Within an ML model of a learned potential, non-crystalline Ge–As (9 at.% Ge and 91 at.% As) is found to have a density ρ of 4.6 g/cm³.
Rb3BiSe3 (100) [#198] (from the bulk band edges) was studied in ML-HSE06, where its VBM depth below vacuum equals 4.5 eV.
Rh4Al21 [#64] was studied in ML-r2SCAN, where its plasma energy equals 2.7 eV.
Within ML-r²SCAN+rVV10 with HSE06 band edges, a Br self-interstitial in Sn2BrCl3 [#166] (remark: further charges may be stable) is found to have a (0/-1) acceptor level above the valence band of 1.1 eV.
Within ML-r²SCAN+D4, CdSc2O3(OH) [#11] is found to have a shear modulus of elasticity of 51 GPa.
K3BrCl2 [#164] was studied in ML-r²SCAN+rVV10, where its estimated band-gap energy equals 5.2 eV.
Within ML-r²SCAN and r²SCAN+rVV10, BaRaO2 [#31] is found to have an electronic part of the relative permittivity (ε_el) of 4.0.
Ba3Yb4O9 [R3] was studied in ML-r2SCAN, where its estimated band-gap energy equals 0.5 eV.